Er3CuGeS7 (space group P63), (11-20)-oriented surface, from the bulk band edges
functional: ML-r2SCAN meta-GGA
remark: 4f levels left out
ionization energy: 4.64 eV